At the ML-HSE06 level, an Al atom occupying a Ge lattice site (Al(Ge)) in triclinic Ge₅Si₁₁ (P1) (remark: further charges may be stable) shows a trap depth Ec − Et (-1/0) of 1.01 eV.

At the ML-HSE06 level, a Li atom occupying a Ca lattice site (Li(Ca)) in orthorhombic CaAl₂Te₄ (Fddd) (remark: further charges may be stable) shows a trap depth Ec − Et (-1/0) of 2.29 eV.